Estimates for ideal, clean interfaces

[ML-estimated r2SCAN+rVV10] P21/c SrBiO3(10-1) on R-3m RbDyO2(0001): work of separation W_sep = 0.51 J m-2
[ML-estimated r2SCAN+rVV10] hexagonal HfB2(10-11)/orthorhombic Ba5Sb4(100) (remark: this method failed a lab check: work of separation): work of separation W_sep = 1.88 J m-2
[ML-estimated r2SCAN+rVV10] I4/mmm Sr3Ti2O7(001) on P4/nmm CaHCl(001): work of separation W_sep = 0.46 J m-2
[ML-estimated r2SCAN+rVV10] fcc Pd(110)/perovskite CaSnO3(001) (remark: this method failed a lab check: work of separation): work of separation W_sep = 1.85 J m-2
[ML-estimated r2SCAN+rVV10] B20 PdGa(100)/rhombohedral Ga3PO7(11-20) (remark: this method failed a lab check: work of separation): work of separation W_sep = 1.87 J m-2
[ML-estimated r2SCAN+rVV10] I-42d MgGeP2(101) on P42/mnm MgH2(101): work of separation W_sep = 0.98 J m-2
[ML-estimated r2SCAN+rVV10] cubic SrTiO3(100)/tetragonal WO3(001): work of separation W_sep = 0.6 J m-2
[ML-estimated r2SCAN+rVV10] Ia-3 La2O3(110) on Pnma CaZrO3(001): work of separation W_sep = 1.56 J m-2
[ML-estimated r2SCAN+rVV10] NaTl-type LiGa(100)/cubic RuSi(100) (remark: this method failed a lab check: work of separation): work of separation W_sep = 2.4 J m-2
[ML-estimated r2SCAN+rVV10] orthorhombic Cs2P3(100)/cubic Bi4Si3O12(110): work of separation W_sep = 0.73 J m-2
[ML-estimated r2SCAN+rVV10] cubic Co2MnSi(111)/A-type Nd2O3(0001) (remark: this method failed a lab check: work of separation): work of separation W_sep = 2.3 J m-2
[ML-estimated r2SCAN+rVV10] tetragonal InGaP2(100) [zincblende (110)]/perovskite NdScO3(001): work of separation W_sep = 1.44 J m-2
[ML-estimated r2SCAN+rVV10] monoclinic Nb2Se3(10-1)/tetragonal MnAl(001): work of separation W_sep = 1.62 J m-2
[ML-estimated r2SCAN+rVV10] cubic V3Sb(111)/tetragonal MoSi2(110): work of separation W_sep = 4.01 J m-2
[ML-estimated r2SCAN+rVV10] rhombohedral Bi(01-12)/tetragonal Si3Ge(112) [diamond structure (110)] (remark: this method failed a lab check: work of separation): work of separation W_sep = 1.28 J m-2
[ML-estimated r2SCAN+rVV10] tetragonal Nb5Se4(100)/cubic Ta3Al2C(100): work of separation W_sep = 1.83 J m-2
[ML-estimated r2SCAN+rVV10] tetragonal Sn(101)/trirutile MgTa2O6(101) (remark: this method failed a lab check: work of separation): work of separation W_sep = 0.53 J m-2
[ML-estimated r2SCAN+rVV10] tetragonal Ta2Si(211)/bcc Na(111): work of separation W_sep = 1.29 J m-2
[ML-estimated r2SCAN+rVV10] hexagonal C(0001)/monoclinic SrGa4O7(110) (remark: this method failed a lab check: work of separation): work of separation W_sep = 0.31 J m-2
[ML-estimated r2SCAN+rVV10] rhombohedral Bi2Se3(0001)/α-Cr2O3(0001): work of separation W_sep = 0.41 J m-2
[ML-estimated r2SCAN+rVV10] orthorhombic PtSi(100)/cubic ErSb(100): work of separation W_sep = 1.67 J m-2
[ML-estimated r2SCAN+rVV10] Sr(111) on NbB(010) (CrB structure) (remark: this method has passed no lab check, and failed one on pairs that react): work of separation W_sep = 1.66 J m-2
[ML-estimated r2SCAN+rVV10] hexagonal Cd(0001)/monoclinic ZrTe3(001): work of separation W_sep = 0.57 J m-2
[ML-estimated r2SCAN+rVV10] Pnma MoGe2(001) on P6/mmm TaB2(10-11): work of separation W_sep = 2.66 J m-2